Learned estimates of DFT results for known or invented materials (not calculations).

ML-DFT (r2SCAN) run on orthorhombic NdIr4In (Cmmm) (remark: 4f moments left out) finished: largest atom-resolved magnetic moment = 0.26 Bohr magnetons